Machine-learning estimates, not calculations

Formula  Case  Theory  Remark  Charge-state transition level (-1/-2) referenced to the VBM [eV]
m-HfO2  complex formed by B at the Hf position and F at the O position  surrogate HSE06  shallow levels aren't counted  5.17